## BaSi contact to O-terminated diamond(001)
ML-r2SCAN with HSE06 band edges results
remark: this method failed a lab check
electron barrier: 3.3 eV

## Au5Sn contact to ZnS(001)
ML-r2SCAN with HSE06 band edges results
remark: this method failed a lab check
electron barrier: 1.6 eV

## PtTe2 on AlN(0001)
ML-r2SCAN with HSE06 band edges results
remark: this method failed a lab check
electron barrier: 1.6 eV

## HfNi2Ga on AlGaAs2(001)
ML-r2SCAN with HSE06 band edges results
remark: this method failed a lab check
electron barrier: 0.8 eV